Cs3Nb2O8Y (P-3m1); ML-r2SCAN+SOC; conduction-band spin-splitting constant α: 0.0000 eV Å
C4H5CdClP2O3 (P21/c); ML-r2SCAN+SOC; conduction-band spin-splitting constant α: 0.0000 eV Å